These calculated values have been blurred a little, so none is exact

monoclinic HfO2 in P21/c, interstitial N next to interstitial N; approximate hybrid DFT (HSE06) (remark: the host may rearrange around N_i–N_i(-4); N_i–N_i(-4) may not be converged; N_i(-3) can rearrange into a lower defect; the host may rearrange around N_i(-3); N_i can rearrange into a lower defect); binding energy (positive if they attract) (N_i(-3) + N_i(-1) → N_i–N_i(-4)) 0.75 eV